Predictions of a model fitted to DFT (not first-principles results).

Calculations on Na2ZnNiF6 in R-3m with ML-DFT-HSE06 yield a predicted electronic band gap of 5.97 eV.